Output of a DFT surrogate

Calculations on the (110) surface of Li2SiTeS2 [Imm2] (from the bulk band edges) with ML-HSE06 hybrid DFT yield an ionization potential of 6.11 eV.

With ML-HSE06 hybrid DFT, we obtain for the (41-50) surface of Ca2Sn7O16 [R-3] (from the bulk band edges) an ionization potential of 8.21 eV.

With ML-HSE06 hybrid DFT, we obtain for the (100) surface of Ga7BAs8 [F-43m] (from the bulk band edges) an ionization potential of 4.89 eV.

Calculations on the (10-1) surface of Ba2Na2ThS5 [Pm] (from the bulk band edges) with ML-HSE06 hybrid DFT yield an ionization potential of 5.22 eV.

With ML-r2SCAN meta-GGA, we obtain for the (10-14) surface plane of rhombohedral Th2H2SeS2 [R-3m] (from the bulk band edges) an ionization potential of 5.90 eV.

Calculations on the (001) surface plane of triclinic V2FeMgO7 [P-1] (from the bulk band edges) with ML-HSE06 hybrid DFT yield an ionization potential of 6.30 eV.

Calculations on the (132) surface plane of orthorhombic PdRbCsS2 [Imm2] (from the bulk band edges) with ML-HSE06 hybrid DFT yield an ionization potential of 4.43 eV.

Calculations on the (10-11) surface plane of rhombohedral TaLiTeO6 [R3] (from the bulk band edges) with ML-r2SCAN meta-GGA yield an ionization potential of 7.98 eV.

With ML-r2SCAN meta-GGA, we obtain for the (01-12) surface plane of rhombohedral SrAl2O4 (strontium aluminate) [R-3m] (from the bulk band edges) an ionization potential of 5.27 eV.

Calculations on the (100) surface plane of orthorhombic VCaLiO4 [Pnma] (from the bulk band edges) with ML-r2SCAN meta-GGA yield an ionization potential of 5.73 eV.

With ML-r2SCAN meta-GGA, we obtain for the (110) surface of GaScO3 [Ibca] (from the bulk band edges) an ionization potential of 6.67 eV.

Calculations on the (11-20) surface plane of trigonal Zn2SSe [P3m1] (from the bulk band edges) with ML-HSE06 hybrid DFT yield an ionization potential of 6.36 eV.